Estimated by a model fitted to DFT

At the ML-estimated r²SCAN+rVV10 level, GaN (10−10) with a Mg (0001) overlayer (remark: this method failed its lab check) shows a W_sep of 1.6 J/m².

At the ML-estimated r²SCAN+rVV10 level, the NdMg2 (111)/Ge (111) interface (remark: this method failed a lab check: work of separation) shows a W_sep of 2.39 J/m².

At the ML-estimated r²SCAN+rVV10 level, the CaTi2O4 (010)/BaPd (111) interface shows a W_sep of 1.48 J/m².

According to ML-estimated r²SCAN+rVV10, the tetragonal BaTiO3 (110)/BaO (100) interface has a W_sep of 0.5 J/m².

At the ML-estimated r²SCAN+rVV10 level, the TiO2 (110) [P4_2/mnm]/ZnGeAs2 (101) interface shows a W_sep of 0.5 J/m².

According to ML-estimated r²SCAN+rVV10, the Pd3Sn (100)/CuAl (001) interface has a W_sep of 4.64 J/m².

According to ML-estimated r²SCAN+rVV10, Im-3m Fe(111) on P21/m NbSe3(10-1) has a W_sep of 1.73 J/m².

At the ML-estimated r²SCAN+rVV10 level, Fm-3m HfB12(100) on F-43m BN(110) (remark: this method failed a lab check: work of separation) shows a W_sep of 2.24 J/m².

According to ML-estimated r²SCAN+rVV10, the Ni2Si (001)/Si (100) interface (remark: this method failed a lab check: work of separation) has a W_sep of 3.1 J/m².

At the ML-estimated r²SCAN+rVV10 level, the SrPd5 (0001)/Fe3Si (100) interface shows a W_sep of 4.47 J/m².

At the ML-estimated r²SCAN+rVV10 level, the NbAs2 (001)/monoclinic BiVO4 (010) interface (remark: this method failed a lab check: work of separation) shows a W_sep of 1.91 J/m².

At the ML-estimated r²SCAN+rVV10 level, the VIr3 (110)/CaPtO3 (110) interface (remark: this method failed a lab check: work of separation) shows a W_sep of 4.55 J/m².